Estimates, from a fitted model

# ML-estimated optical dielectric constant
Ca2Al3GeN5: 4.80
trifluorophosphine: 1.89
Fe$_{4}$P$_{12}$Te [Im-3]: 19.3
CsGaH$_{8}$N$_{4}$: 2.78
Br$_{4}$OW: 5.4
strontium selenogallate: 5.7
Al$_{0.84}$In$_{0.16}$N: 4.45
Ca2SiCN4: 3.54
Cd$_{2}$HgTe$_{3}$: 8.7
LaMgCrO4: 4.33
Al0.64In0.1235C0.0065Ga0.23N: 4.54
Cs$_{3}$F$_{9}$Te: 1.95
Sn$_{0.83}$La$_{0.0775}$Nd$_{0.0775}$S$_{2}$: 6.9
K$_{6}$SnTe$_{4}$: 4.37
Br$_{2}$Eu$_{2}$O: 4.04
GaO$_{3}$Sb: 4.12
Ba$_{3}$Ce$_{2}$O$_{6}$: 3.94
dimagnesium carbide: 7.7
Eu$_{3}$MgO$_{9}$Ta$_{2}$: 4.58
CrRbSe$_{2}$: 7.0
MgO$_{3}$Ru: 8.4
AgInSe$_{2}$Te$_{2}$Zr: 10.3
Se$_{4}$Yb$_{2}$Zn: 6.4
HgN$_{2}$: 6.5
FeO$_{9}$V$_{3}$: 4.57
Y$_{0.95}$In$_{0.05}$N: 8.2
Ca$_{0.41}$Ho$_{0.59}$MnO$_{3}$: 5.7
K0.9Rb0.1F: 1.85
Ag$_{5}$P$_{2}$: 12.0
Y2FeS4: 5.9
Cu$_{2}$ZnSnS$_{2.31}$Se$_{1.69}$: 8.0
F$_{5}$K$_{3}$Xe: 2.07